# Estimates from a network trained on simulations for materials that may not exist (not first-principles results)

ZrIr (space group Cmcm), (010) surface; ML-BEEF-vdW, on RPBE's structures; O adsorption energy (BEEF-vdW): -1.57 eV
Co2GaPt2 (space group P-3m1), (0001) surface; an ML model of the study of adsorption in HSE06 (starting from r2SCAN's structures); DFT-HSE06 adsorption energy of atomic nitrogen: 1.92 eV
Y3Co7C2 (space group P63/mmc), (0001) surface; ML-r2SCAN; r2SCAN-calculated fluorine adsorption energy ΔE_F: -2.40 eV
La2PtAg3(11-21) surface (space group P6/mmm); ML-RPBE; adsorption energy of atomic hydrogen at the GGA-RPBE level: -0.36 eV
YAg5(10-11) surface (space group P6/mmm); an ML model of the study of adsorption in HSE06+D4 (starting from r2SCAN's structures); energy of adsorption of hydrogen from D4-corrected HSE06: -0.49 eV
CaCdHf2O6(11-23) surface (space group R-3); an ML model of the study of adsorption in HSE06 (starting from r2SCAN's structures); DFT-HSE06 adsorption energy of atomic oxygen: 2.87 eV
PdSi(011) surface (space group Pnma); ML-r2SCAN; r2SCAN-calculated hydrogen adsorption energy ΔE_H: -0.70 eV
ZrTa2C3(10-12) surface (space group P63/mmc); ML-RPBE; adsorption energy of atomic hydrogen at the GGA-RPBE level: -0.93 eV
Al5Ge3(30-1) surface (space group C2/c); ML-RPBE; adsorption energy of atomic chlorine at the GGA-RPBE level: -1.36 eV
Sr2In3PaSe6(20-1) surface (space group C2/m); ML-r2SCAN; r2SCAN-calculated hydrogen adsorption energy ΔE_H: 0.57 eV
Cu2Mg7S8(11-24) surface (space group P-3m1); ML-RPBE; adsorption energy of atomic oxygen at the GGA-RPBE level: 1.43 eV
Na4Mn3US8(10-14) surface (space group R-3m); ML-RPBE; DFT-RPBE CO adsorption energy: -0.28 eV
GeTe2(100) surface (space group P21/c); ML-r2SCAN; r2SCAN-calculated hydrogen adsorption energy ΔE_H: 0.75 eV
Al2SbAs(102) surface (space group I-42d); ML-RPBE; DFT-RPBE CO adsorption energy: -0.40 eV
TiCu4Ag (space group P3m1), (01-18) surface; ML-RPBE; adsorption energy of atomic oxygen at the GGA-RPBE level: -1.54 eV
MnCoAl2(102) surface (space group P4/mmm); ML-BEEF-vdW, on RPBE's structures; H adsorption energy (BEEF-vdW): -0.52 eV